Neural-network predictions for materials that may not exist.

Formula  Space group  Functional  Remark  Estimated band gap [eV]
Tl2Si2Se5  No. 63  ML-DD-RSH-CAM with spin-orbit coupling  -  2.73
barium bismuthate  No. 14  ML-GW (G0W0@r2SCAN)  -  0.95
MgMoF5  No. 15  ML-DFT-HSE06  -  4.00
Ge2TeO6  No. 157  ML-DFT-HSE06  -  3.41
P12H7Cl3  No. 2  ML-DFT-HSE06  -  3.52
Rb3YAc2Te6  No. 12  ML-GW (G0W0@r2SCAN)  -  3.12
MgTaO2(PO4)  No. 14  ML-DFT-HSE06  -  5.74
Cu3MgFe8Se16  No. 160  ML-DFT-HSE06  -  0.00
NaMg2Ta2W2N4O5  No. 99  ML-DFT-HSE06  -  0.00
ZnBeTe2  No. 122  ML-HSEsol  -  2.69
Ca2GaSbO6  No. 12  ML-DFT-HSE06  -  4.13
In6IrSi2O8  No. 225  ML-DFT-HSE06  -  0.45
Mg7Zn24AlPTe31  No. 160  ML-HSEsol  -  2.09
Cs2ScYSn2S8  No. 42  ML-DFT-HSE06  -  3.06
BiAg2SiSe4  No. 35  ML-DFT-HSE06  -  0.00
RbY3F10  No. 225  ML-HSE06+D3  -  9.36
CeGd3Ni4O12  No. 1  ML-DFT-HSE06  -  0.18
RbKSrBr4  No. 11  ML-DFT-HSE06  -  5.34
LiCaSb  No. 216  ML-GW (G0W0@r2SCAN)  -  2.33
Al4Zn2SiGeAs8  No. 156  ML-DFT-HSE06  -  0.46
Pr6AlGaN8  I-43m  ML-DFT-HSE06  4f levels left out  1.64
AgBiOSe  No. 29  ML-DFT-HSE06  -  1.42
Li2V2O7  C2/m  ML-DFT-HSE06  -  3.60
NbVSe4  No. 6  ML-DFT-HSE06  -  0.00
La3Sn5GeTe7Se6  No. 36  ML-HSE06 with spin-orbit coupling  -  0.00
Ca3IrO6  No. 5  ML-DFT-HSE06  -  2.17
InAlTeO6  No. 149  ML-G0W0 with spin-orbit coupling  -  4.67
RhSCN  No. 57  ML-DFT-HSE06  -  1.61
SrBe2As2  No. 139  ML-DFT-HSE06  -  0.98
MgBe12Zn2Se6S9  P-1  ML-DFT-HSE06  -  3.77
CaK2MgF6  No. 36  ML-DFT-HSE06  -  8.92
Li2CdGeTe3Se  No. 8  ML-HSE06+D3  -  1.58